Surrogate-model predictions

Q: What does ML-hybrid DFT (HSE06) give for interstitial Ni next to interstitial F (Ni(i)–F(i)) in monoclinic HfO2 (P2_1/c)?
A: The E_bind (energy released on pairing) for (F(i)–Ni(i)) (q = +1) from F(i) (q = -1) + Ni(i) (q = +2) is 0.86 eV.

Task: estimate the ML-predicted hybrid DFT (HSE06) result for a vacant Si site next to vanadium substituting for C in 4H-SiC (P6_3mc) (remark: shallow levels aren't counted).
Answer: charge-state transition level (2-/3-) referenced to the VBM 2.93 eV